According to ML-HSE06 with spin–orbit coupling, InAs0.625P0.375/In0.75Al0.25As on Al0.0625Ga0.9375Sb(001) has an estimated energy gap of In₀.₇₅Al₀.₂₅As of 0.629 eV.
At the ML-r2SCAN+rVV10 shifted to the HSE06 gap level, C₁₅H₁₃ClN₂S in P-1 shows a refractive index in the long-wavelength limit of 1.86.
According to ML-r2SCAN+U, CoNiO₂ in C2/m (evaluated at temperature T = 300 K) has a median phonon scattering time for heat-carrying modes of 12.1 ps.
According to ML-HSE06 with spin–orbit coupling, In0.6875Al0.125Ga0.1875As/GaAs0.625Sb0.375 on InP(001) has an estimated energy gap of GaAs₀.₆₂₅Sb₀.₃₇₅ of 0.631 eV.
At the ML-r2SCAN meta-GGA level, Ag₂B₂SeS₃ in C2 shows a maximum piezoelectric energy-harvesting figure of merit (FOM) of 2.86 GPa.
At the ML-r2SCAN meta-GGA level, Ba2Sr3Al2 in C2/m shows an elastic constant C33 of 27 GPa.
At the ML-r2SCAN+U level, the V_Co× defect in BaYbCo₄O₇ in Cc (in the cobalt-rich limit) shows a formation energy before geometry optimization of 3.77 eV.
At the ML-r2SCAN meta-GGA level, ScGa₃Ni₄Ir₄Pd₄ in R3 shows an interband part of Im ε(ω) at a photon energy of 1 eV of 49.4.
According to ML-r2SCAN meta-GGA, Ge3Pd2Ir in Cmmm has a charge-current spin polarization Pj of 13 %.
At the ML-r2SCAN meta-GGA level, Sc₂Pd₃Si₅ in Ibam shows a root mean square (RMS) electron velocity on the Fermi surface of 4.60 ×10⁵ m/s.
At the ML-r2SCAN meta-GGA level, Na₃VO₄ in I-42m shows a maximum piezoelectric energy-harvesting figure of merit (FOM) of 16.37 GPa.
According to ML-r2SCAN meta-GGA, Ba2Mg8Sc3Ag5Ir2 in R3m has an interband part of Im ε(ω) at a photon energy of 5 eV of 4.03.